ML-r²SCAN gives SnGa6Mg12 in R-3, rhombohedral an E_coh of 2.2 eV per atom.